compound; space group; functional; highest polar longitudinal optical phonon frequency [cm^-1]
HgPt3Ra2S6; Cmcm; ML-r2SCAN and r2SCAN+rVV10; 379
Ca2Tl4Cu3P9Rh6; P21/c; ML-r2SCAN meta-GGA; 421
Fe3MnO4; P312; ML-r2SCAN meta-GGA; 579
O12Pd4Te3Zr; I4mm; ML-r2SCAN meta-GGA; 761
O6RhSr3Tm; R-3c; ML-r2SCAN and HSE06; 606
In3NaS5; Pbam; ML-r2SCAN and HSE06; 351
Cr2MnO6Zr; C2221; ML-r2SCAN+U and HSE06; 742
Ba3Nb2S2O6; Cmce; ML-r2SCAN meta-GGA; 865